These calculated values have been blurred a little, so none is exact

Formula  Symmetry  System  Functional  Remark  Result
wurtzite AlN  -  Ge on the Al site next to a Zr_Al substitution  approximate HSE06  the host may rearrange around Ge_Al–Zr_Al(-2)  transition level above valence band (-1/-2) 5.49 eV
monoclinic HfO2  -  lanthanum substituting for hafnium paired with tantalum on the hafnium site  approximate HSE06  -  transition level above valence band (-1/-2) 5.51 eV
α-Al2O3  R-3c  Ge on Al's site next to N on O's site  approximate HSE06  -  thermodynamic charge transition level (+1/0) from the valence band 1.82 eV
alpha-GaN  -  Ga vacancy  approximate HSE06  -  position of the -2/-3 level above the VBM 2.27 eV